# A fitted model's guesses for materials that may not exist

At the ML-DFT (r2SCAN) level, Co2 Dy6 In1 (Immm) shows a free-carrier plasma frequency of 1.6 eV.